Estimates from a network trained on simulations for real and hypothetical materials (not first-principles results):

Calculations on the In$_{0.1875}$Al$_{0.125}$Ga$_{0.6875}$As$_{0.375}$P$_{0.625}$/GaP interface on a (001) GaAs substrate with ML-HSE06 + SOC (remark: this method failed a lab check) yield a conduction band step from In$_{0.1875}$Al$_{0.125}$Ga$_{0.6875}$As$_{0.375}$P$_{0.625}$ to GaP of -0.24 eV.
Calculations on Al0.625Ga0.375Sb/InAs0.4375P0.5625 on InP(001) with ML-HSE06 + SOC (remark: this method failed a lab check) yield a conduction band step from Al$_{0.625}$Ga$_{0.375}$Sb to InAs$_{0.4375}$P$_{0.5625}$ of -0.80 eV.
With ML-HSE06 + SOC, we obtain for the InGaAs (In content 56.25%)/In$_{0.5}$Ga$_{0.5}$As$_{0.5}$P$_{0.5}$ interface on a (001) GaAs substrate (remark: this method failed a lab check) a conduction band step from In$_{0.5625}$Ga$_{0.4375}$As to In$_{0.5}$Ga$_{0.5}$As$_{0.5}$P$_{0.5}$ of 0.31 eV.
With ML-HSE06 + SOC, we obtain for the CdSSe (Se content 12.5%)/Cd$_{0.5625}$Mg$_{0.4375}$S$_{0.25}$Se$_{0.75}$ interface on a (001) InP substrate (remark: this method failed a lab check) a conduction band step from CdS$_{0.875}$Se$_{0.125}$ to Cd$_{0.5625}$Mg$_{0.4375}$S$_{0.25}$Se$_{0.75}$ of 0.43 eV.
Calculations on the GaAs/InAsP (P content 31.25%) interface on a (110) GaAs substrate with ML-HSE06 + SOC (remark: this method failed a lab check) yield a conduction band step from GaAs to InAs$_{0.6875}$P$_{0.3125}$ of -0.39 eV.
Calculations on Cd0.5Mg0.5S0.6875Te0.3125/ZnSe on Hg0.5Cd0.5S(110) with ML-HSE06 + SOC (remark: this method failed a lab check) yield a conduction band step from Cd$_{0.5}$Mg$_{0.5}$S$_{0.6875}$Te$_{0.3125}$ to ZnSe of -0.12 eV.
With ML-HSE06 + SOC, we obtain for InAs/In0.8125Ga0.1875As0.6875P0.3125 on InAs(001) (remark: this method failed a lab check) a conduction band step from InAs to In$_{0.8125}$Ga$_{0.1875}$As$_{0.6875}$P$_{0.3125}$ of 0.15 eV.
Calculations on the GaSb/In$_{0.1875}$Al$_{0.8125}$As$_{0.6875}$Sb$_{0.3125}$ interface on a (001) Zn$_{0.1875}$Mg$_{0.8125}$Te substrate with ML-HSE06 + SOC (remark: this method failed a lab check) yield a conduction band step from GaSb to In$_{0.1875}$Al$_{0.8125}$As$_{0.6875}$Sb$_{0.3125}$ of 0.21 eV.
Calculations on the In$_{0.625}$Al$_{0.375}$As$_{0.875}$P$_{0.125}$/In$_{0.875}$Al$_{0.0625}$Ga$_{0.0625}$P interface on a (001) In$_{0.875}$Al$_{0.125}$As substrate with ML-HSE06 + SOC (remark: this method failed a lab check) yield a conduction band step from In$_{0.625}$Al$_{0.375}$As$_{0.875}$P$_{0.125}$ to In$_{0.875}$Al$_{0.0625}$Ga$_{0.0625}$P of 0.01 eV.
Calculations on the In$_{0.25}$Ga$_{0.75}$As$_{0.8125}$P$_{0.1875}$/SiGe (Ge content 21.875%) interface on a (001) GaAs substrate with ML-HSE06 + SOC (remark: this method failed a lab check) yield a conduction band step from In$_{0.25}$Ga$_{0.75}$As$_{0.8125}$P$_{0.1875}$ to Si$_{0.78125}$Ge$_{0.21875}$ of -0.34 eV.
Calculations on the InAlP (In content 81.25%)/InGaSb (In content 6.25%) interface on a (110) InAs substrate with ML-HSE06 + SOC (remark: this method failed a lab check) yield a conduction band step from In$_{0.8125}$Al$_{0.1875}$P to In$_{0.0625}$Ga$_{0.9375}$Sb of 0.49 eV.
With ML-HSE06 + SOC, we obtain for the Al$_{0.125}$Ga$_{0.875}$As$_{0.8125}$Sb$_{0.1875}$/InAlP (In content 18.75%) interface on a (001) In$_{0.625}$Al$_{0.375}$As substrate (remark: this method failed a lab check) a conduction band step from Al$_{0.125}$Ga$_{0.875}$As$_{0.8125}$Sb$_{0.1875}$ to In$_{0.1875}$Al$_{0.8125}$P of 0.10 eV.
Calculations on the AlSb/In$_{0.4375}$Ga$_{0.5625}$As$_{0.375}$Sb$_{0.625}$ interface on a (001) AlSb substrate with ML-HSE06 + SOC (remark: this method failed a lab check) yield a conduction band step from AlSb to In$_{0.4375}$Ga$_{0.5625}$As$_{0.375}$Sb$_{0.625}$ of -1.02 eV.
With ML-HSE06 + SOC, we obtain for AlAs0.4375Sb0.5625/Al0.625Ga0.375As0.25Sb0.75 on InP(110) (remark: this method failed a lab check) a conduction band step from AlAs$_{0.4375}$Sb$_{0.5625}$ to Al$_{0.625}$Ga$_{0.375}$As$_{0.25}$Sb$_{0.75}$ of 0.05 eV.
Calculations on In0.0625Ga0.9375As/Al0.25Ga0.75As on AlAs(110) with ML-HSE06 + SOC (remark: this method failed a lab check) yield a conduction band step from In$_{0.0625}$Ga$_{0.9375}$As to Al$_{0.25}$Ga$_{0.75}$As of 0.24 eV.
Calculations on In0.8125Al0.1875As0.125P0.875/Hg0.375Mg0.625Se0.8125Te0.1875 on InP(001) with ML-HSE06 + SOC (remark: this method failed a lab check) yield a conduction band step from In$_{0.8125}$Al$_{0.1875}$As$_{0.125}$P$_{0.875}$ to Hg$_{0.375}$Mg$_{0.625}$Se$_{0.8125}$Te$_{0.1875}$ of -0.32 eV.